Machine-learning estimates (not first-principles results)

an ML model of a dielectric-dependent hybrid + SOC run on β-Ga2O3/β-Al1.25Ga0.75O3 on β-AlIn0.5Ga0.5O3(001) (remark: this method failed a lab check) finished: electron barrier from the first layer into the second = 1.1 eV
ML-r²SCAN+rVV10 with HSE06 band edges run on SrO(100)/Sb2Te2Se(0001) stack finished: valence offset (film less substrate) = -0.6 eV
ML-r²SCAN+rVV10 run on single-layer BiOBr on an Al(100) electrode finished: unrelaxed work of separation = 0.3 J/m²
ML-r²SCAN run on solid solution of iridium in palladium at a temperature of 750 K finished: free energy of segregation to grain boundaries = -0.1 eV
ML-PBEsol run on Zr3OsC2Cl5 (P63/mmc) finished: resistivity at 300 K = 84 μΩ cm
ML-r²SCAN with HSE06 band edges run on InGaP2(001) covered by YZn (remark: this method failed a lab check) finished: electron barrier = 0.5 eV
ML-r²SCAN+rVV10 with HSE06 band edges run on Pm-3n Nb3Te(111) on Pmmm KAuO2(001) (remark: this method failed a lab check) finished: electron barrier = 0.7 eV
ML-r²SCAN+U run on ScGeNbO6 (P42nm), at 300 K finished: isotopically pure lattice thermal conductivity = 9 W/(m K)
ML-HSE06 run on Cu1 O5 Si1 Zr1 (P2_12_12_1) finished: electronic permittivity = 3.7
ML-r²SCAN+rVV10 with HSE06 band edges run on SnO2(100) contacted by MoB(001) (remark: this method failed a lab check) finished: electron barrier = -0.2 eV
an ML model of a dielectric-dependent hybrid + SOC run on BaxCa1−xTiO3 (x = 0.5)/NaSbO3 on NaNbO3(001) (remark: this method failed a lab check) finished: electron barrier from the first layer into the second = -1.0 eV
an ML model of the study of adsorption in HSE06 (starting from r²SCAN's structures) run on ErTaO4 (erbium tantalate) (P2_1/c), (11-2) facet finished: adsorption energy of OH by HSE06 = 1.6 eV
ML-r²SCAN with HSE06's shift run on Nb0.58Bi0.18Hf0.12La0.12Ox glass (remark: a learned potential made the glass; this method failed a lab check) finished: predicted Tauc gap = 4.1 eV
ML-r²SCAN run on Ag2 Mn1 O8 V3 (P2_13) finished: bulk modulus = 137 GPa
ML-r²SCAN run on Al1 F6 Li1 O1 Ti1 (Pc) finished: shear modulus = 43 GPa
ML-r²SCAN+rVV10 run on I6 Pd1 Tl8(001) (Cmmm) finished: surface energy = 0.2 J/m²
ML-RPBE run on YNi5Si3 (Pnma), (100) surface finished: adsorption energy of H by RPBE = -0.6 eV
ML-r²SCAN+rVV10 run on amorphous Si28Ga27Sn27Co18 oxide (remark: a learned potential made the glass) finished: Young's modulus = 93 GPa
ML-r²SCAN+rVV10 run on Mg0.67Zr0.25Ga0.08Ox glass (remark: a learned potential made the glass) finished: Young's modulus = 129 GPa
ML-r²SCAN with HSE06's shift run on amorphous Zr72La15Ti13 oxide (remark: a learned potential made the glass; this method failed a lab check) finished: predicted Tauc gap = 4.6 eV
ML-r²SCAN+rVV10 run on silicon-carbon glass (32 at.% Si and 68 at.% C, density 2.116 g/cm³) (remark: a learned potential made the glass) finished: formation energy = 0.6 eV/atom
ML-r²SCAN+rVV10 run on monolayer BiOCl on PtTe finished: unrelaxed work of separation = 0.2 J/m²
ML-r²SCAN+rVV10 run on Mg1 Si2 (P6_3/mmc) finished: predicted band gap = 0.0 eV
ML-HSE06 run on Cu1 Mn1 Rb1 Se2(110) (Cmm2), from the bulk band edges finished: ionization potential = 4.4 eV